compound  space group  functional  CBM effective mass [m_e]
K2Li2ThS4  C2/m  ML-r²SCAN+rVV10  0.96
NpCuBa2O6  I4/m, No. 87  ML-r²SCAN  6.4
BaCoO2  Cmmm  ML-r²SCAN+U  0.94
MgCaBaSbP  Cmc21, No. 36  ML-r²SCAN+rVV10  0.37